1. cubic SSe7Zn8 (F-43m), S_i: ML-hybrid DFT (HSE06) (remark: further charges may be stable) (0/+) defect level above the top of the valence band 0.3 eV
2. Ga8SbAs7 (Pmm2), O on Sb's site: ML-DD-RSH-CAM (remark: further charges may be stable) (0/+) defect level above the top of the valence band 0.7 eV
3. NaSrBiS3 (Pnma), Sr on Bi's site: ML-r2SCAN with HSE06 band edges (remark: further charges may be stable) (0/+) defect level above the top of the valence band 0.3 eV
4. tetragonal Ag2BGaSe4 (I-4), Se_B: ML-hybrid DFT (HSE06) (remark: further charges may be stable) (0/+) defect level above the top of the valence band 0.5 eV
5. MnMg2GaSe4 (I-42m), Ga on Mg's site: ML-hybrid DFT (HSE06) (remark: further charges may be stable) (0/+) defect level above the top of the valence band 1.3 eV
6. orthorhombic BaO7Si2Zn2 (Cmcm), Nd_Zn: ML-hybrid DFT (HSE06) (remark: further charges may be stable; 4f levels left out) (0/+) defect level above the top of the valence band 5.0 eV
7. tetragonal BaFeS5Sm2 (I4/mcm), Tm_Sm: ML-r2SCAN with HSE06 band edges (remark: further charges may be stable; 4f levels left out) (0/+) defect level above the top of the valence band 0.2 eV
8. trigonal O11P3RbW (P-3), H_i: ML-hybrid DFT (HSE06) (remark: further charges may be stable) (0/+) defect level above the top of the valence band 3.0 eV
9. orthorhombic H12InKS6Sn (Fdd2), Ba_K: ML-r2SCAN with HSE06 band edges (remark: further charges may be stable) (0/+) defect level above the top of the valence band 3.4 eV
10. trigonal K3O6Sb2Sc (P-3m1), Cl_O: ML-hybrid DFT (HSE06) (remark: further charges may be stable) (0/+) defect level above the top of the valence band 2.5 eV
11. rhombohedral Li4NbO12Ta3 (R3), W_Nb: ML-DD-RSH-CAM (remark: further charges may be stable) (0/+) defect level above the top of the valence band 4.6 eV
12. rhombohedral CuO3ScZn (R3m), V_O: ML-hybrid DFT (HSE06) (remark: further charges may be stable) (0/+) defect level above the top of the valence band 1.0 eV
13. monoclinic O8Sr2Zr3 (C2/m), Al_Zr: ML-hybrid DFT (HSE06) (remark: further charges may be stable) (0/+) defect level above the top of the valence band 1.2 eV
14. orthorhombic AuNa2Sb (Cmcm), As_Sb: ML-r2SCAN+rVV10 with HSE06 band edges (remark: further charges may be stable) (0/+) defect level above the top of the valence band 0.0 eV
15. tetragonal CuFeO (I4/mmm), Cu_Fe: ML-r2SCAN with HSE06 band edges (remark: further charges may be stable) (0/+) defect level above the top of the valence band 0.5 eV
16. orthorhombic InNS2Zn2 (Imm2), N_i: ML-hybrid DFT (HSE06) (remark: further charges may be stable) (0/+) defect level above the top of the valence band 1.3 eV
17. cubic GaIn3O6 (Ia-3), Si_Ga: ML-hybrid DFT (HSE06) (remark: further charges may be stable) (0/+) defect level above the top of the valence band 2.8 eV
18. monoclinic calcium metaphosphate (Cc), F_O: ML-DD-RSH-CAM (remark: further charges may be stable) (0/+) defect level above the top of the valence band 6.8 eV
19. trigonal InS3Si (P-31m), V_S: ML-DD-RSH-CAM (remark: further charges may be stable) (0/+) defect level above the top of the valence band 1.3 eV
20. tetragonal La4S7Se3Si2 (I41/amd), F_Se: ML-hybrid DFT (HSE06) (remark: further charges may be stable) (0/+) defect level above the top of the valence band 2.7 eV
21. BeB2C2 (P-421m), B on C's site: ML-DD-RSH-CAM (remark: further charges may be stable) (0/+) defect level above the top of the valence band 0.0 eV
22. monoclinic BSe3Tl (Cc), Al_Se: ML-hybrid DFT (HSE06) (remark: further charges may be stable) (0/+) defect level above the top of the valence band 1.0 eV
23. tetragonal Al2SSi (P-4m2), Si_Al: ML-hybrid DFT (HSE06) (remark: further charges may be stable) (0/+) defect level above the top of the valence band 1.0 eV
24. BaP3 (C2/m), S on P's site: ML-hybrid DFT (HSE06) (remark: further charges may be stable) (0/+) defect level above the top of the valence band 0.8 eV